These calculated values have been blurred a little, so none is exact

We ran approximate hybrid DFT (HSE06) on Cl at the O position paired with N at the O position in α-Al2O3 and found that its E_bind ((Cl_O-N_O)^+ formed from Cl_O^+ + N_O^0, energy cost of separating the pair) is 0.93 eV.
We ran approximate hybrid DFT (HSE06) on an oxygen divacancy in zircon-type O4SiZr and found that its E_bind ((V_O-V_O)^0 formed from V_O^0 + V_O^0, energy cost of separating the pair) is 0.49 eV.
We ran approximate hybrid DFT (HSE06) on La at the Zr position paired with Y at the Zr position in monoclinic O2Zr and found that its E_bind (E_F at the CBM, energy cost of separating the pair) is -0.34 eV.
When Si at the In position paired with a H interstitial in CuAu-type As2GaIn (ordered alloy structure) is calculated with approximate hybrid DFT (HSE06), the E_bind ((Si_In-H_i)^0 formed from Si_In^+ + H_i^+ + 2 e⁻, energy cost of separating the pair) is 0.6 eV.
When a vacancy of Al next to a vacancy of As in zinc-blende AlAs (F-43m) is calculated with approximate hybrid DFT (HSE06) (remark: v_Al can rearrange into a lower defect), the E_bind ((V_Al-V_As)^2- formed from V_Al^3- + V_As^+, energy cost of separating the pair) is 1.96 eV.
When Al on In's site next to Zn on In's site in bixbyite In2O3 (Ia-3) is calculated with approximate hybrid DFT (HSE06), the E_bind ((Al_In-Zn_In)^- formed from Al_In^0 + Zn_In^-, energy cost of separating the pair) is -0.27 eV.
We ran approximate hybrid DFT (HSE06) on Ag at the Zn position paired with a Li interstitial in OZn and found that its E_bind ((Ag_Zn-Li_i)^+ formed from Ag_Zn^0 + Li_i^+, energy cost of separating the pair) is 0.27 eV.
When F at the O position paired with N at the O position in hexagonal GeO2 is calculated with approximate hybrid DFT (HSE06) (remark: F_O–N_O(+1) has rearranged away from the named sites), the E_bind ((F_O-N_O)^+ formed from F_O^+ + N_O^0, energy cost of separating the pair) is 0.8 eV.
We ran approximate hybrid DFT (HSE06) on Al on Zr's site next to Ti on Hf's site in HfZrO4 (Pc) (an ordered alloy) and found that its E_bind ((Al_Zr-Ti_Hf)^0 formed from Al_Zr^0 + Ti_Hf^0, energy cost of separating the pair) is -0.25 eV.
We ran approximate hybrid DFT (HSE06) on a Si antisite on the N site paired with a vacancy on the N sublattice in β-N4Si3 (P63/m, No. 176) and found that its E_bind ((Si_N-V_N)^2+ formed from Si_N^+ + V_N^+, energy cost of separating the pair) is 0.01 eV.
We ran approximate hybrid DFT (HSE06) on In on Zn's site next to interstitial H in zinc-blende ZnSe (F-43m) and found that its E_bind ((In_Zn-H_i)^0 formed from In_Zn^+ + H_i^-, energy cost of separating the pair) is 0.96 eV.
We ran approximate hybrid DFT (HSE06) on Au on Si's site next to interstitial Li in diamond cubic Si (Fd-3m) and found that its E_bind (neutral defects, energy cost of separating the pair) is 1.61 eV.